Surrogate-model predictions

[ML-r2SCAN+rVV10] Ti2AlC (0001) on a W2C (010) substrate: separation work = 5.16 J/m²
[ML-r2SCAN+rVV10] LaPd3 (100) on a MnIr (110) substrate: separation work = 3.98 J/m²